Estimates for ideal, clean interfaces

With ML-predicted r2SCAN+rVV10, we obtain for Ba₂HfS₄(001) with a LaPd₃(111) overlayer (remark: this method failed a lab check: work of separation) a work of separation of 1.1 J/m^2.
With ML-predicted r2SCAN+rVV10, we obtain for MgS(100) with a NbP(001) overlayer (remark: this method failed a lab check: work of separation) a work of separation of 1.72 J/m^2.